Machine-learning estimates for real and hypothetical materials.

Bi2O6Sn (space group Pna21); ML-r2SCANh (remark: without LO-TO splitting); highest optical phonon frequency at Γ 711 cm^-1
CoO24P6Sn2Ti3 (space group P1); ML-r²SCAN (remark: without LO-TO splitting); highest optical phonon frequency at Γ 1226 cm^-1
CaAl4Zn3Fe4O16 (space group I-42d); ML-r2SCAN+U (remark: without LO-TO splitting); highest optical phonon frequency at Γ 764 cm^-1
C11H17NO3 (space group P1); ML-r2SCAN+U (remark: without LO-TO splitting); highest optical phonon frequency at Γ 3127 cm^-1